Surrogate-model predictions

## zinc-blende InP (F-43m), C on P's site next to Zr on In's site
ML-HSE06 results
pair binding energy for E<sub>F</sub> at midgap (positive means attraction): 0.42 eV

## Cu2O (Pn-3m), N migration by the interstitial mechanism, cuprite, charge +1
ML-HSE06 results
migration barrier: 1.27 eV

## ceria (CeO2) (Fm-3m), Li on Ce's site next to N on O's site
ML-predicted HSE06 results
pair binding energy for E<sub>F</sub> at midgap (positive means attraction): 2.74 eV

## β-gallium oxide (C2/m), (O<sub>i</sub>–Nb<sub>Ga</sub>) defect complex
ML-predicted HSE06 results
remark: shallow levels aren't counted
(0/1−) acceptor level above the valence band: 3.65 eV

## ordered Hf<sub>0.5</sub>Zr<sub>0.5</sub>O<sub>2</sub> (Pc), (Y<sub>Zr</sub>–Ti<sub>Zr</sub>) defect complex, ordered alloy structure
ML-HSE06 results
pair binding energy for Ti<sub>Zr</sub>[0] + Y<sub>Zr</sub>[1−] -> (Ti<sub>Zr</sub>-Y<sub>Zr</sub>)[1−] (positive means attraction): 0.12 eV

## monoclinic hafnium oxide, (N<sub>i</sub>–Fe<sub>i</sub>) defect complex
surrogate HSE06 results
pair binding energy for Fe<sub>i</sub>[2+] + N<sub>i</sub>[2+] -> (Fe<sub>i</sub>-N<sub>i</sub>)[4+] (positive means attraction): -0.35 eV

## diamond-cubic Ge (Fd-3m), Ca on Ge's site next to interstitial Ni
ML-estimated HSE06 results
pair binding energy for Ca<sub>Ge</sub>[0] + Ni<sub>i</sub>[0] + h⁺ -> (Ca<sub>Ge</sub>-Ni<sub>i</sub>)[1+] (positive means attraction): 0.89 eV

## gallium nitride, (Hf<sub>Ga</sub>–C<sub>Ga</sub>) defect complex
ML-estimated HSE06 results
pair binding energy for C<sub>Ga</sub>[1+] + Hf<sub>Ga</sub>[1+] + e⁻ -> (C<sub>Ga</sub>-Hf<sub>Ga</sub>)[1+] (positive means attraction): 0.55 eV

## silicon, (Li<sub>i</sub>–N<sub>Si</sub>) defect complex
ML-predicted HSE06 results
remark: shallow levels aren't counted
(1+/0) donor level below the conduction band: 1.13 eV

## alpha-quartz GeO2 (P3121), F on O's site next to interstitial K
ML-estimated HSE06 results
pair binding energy for F<sub>O</sub>[1−] + K<sub>i</sub>[1+] -> (F<sub>O</sub>-K<sub>i</sub>)[0] (positive means attraction): 1.5 eV

## sinoite (disilicon dinitride oxide), (Li<sub>i</sub>–C<sub>N</sub>) defect complex
ML-predicted HSE06 results
pair binding energy for neutral defects (positive means attraction): 4.4 eV

## 4H-silicon carbide (P6<sub>3</sub>mc), (Sb<sub>Si</sub>–Cl<sub>C</sub>) defect complex
estimated HSE06 results
remark: shallow levels aren't counted
(0/1−) acceptor level above the valence band: 3.07 eV